Estimates, from a fitted model

Table. ML-estimated electron effective mass [m₀].
CsSe: 0.81
Li2SeS3: 0.50
K₄NaDyS₄: 0.486
In₀.₇Sc₀.₃GaZnO₄: 0.267
Ga₀.₉₆Al₀.₀₄P: 0.329
Ba₃Hf₂WO₉: 0.86
SnSe₀.₉₈S₀.₀₂: 0.194
BaCr2Se4: 0.73
Cu₀.₀₄₉Te₂.₉As₁.₉Au₀.₀₀₁: 0.128
AgGa₅Te₈: 0.208
SeO₁.₈₅C₀.₁₅ [P4₂/mbc]: 1.26
InGaZn₁.₉₆Pb₀.₀₄O₅: 0.251
Cd₁.₁₅In₁.₇Sn₀.₁₄₈₅Zr₀.₀₀₁₅O₄ [Fd3̄m]: 0.223
GeC: 0.376
CsGdSe2: 0.55
Er₂CdGa₂S₇: 0.53
Ir₀.₃₃₅Rh₀.₃₃₅S₂: 1.03
Cs₂Sn₃S₄: 0.500
PtCl₂O: 2.18
chalcopyrite CdSiSb₂: 0.051
Sc₁₀Cd₃Se₁₂S₆: 0.464
InAl₄Sb₅: 0.280
FeGaBe3O6 [R-3m]: 13.4